Surrogate-model predictions

* orthorhombic PtGe(011)/bcc Mo(110) interface: ML-r2SCAN+rVV10 work of interfacial separation 3.5 J/m²
* trigonal NiTe2(0001)/cubic PrB6(111) interface: ML-r2SCAN+rVV10 work of interfacial separation 0.7 J/m²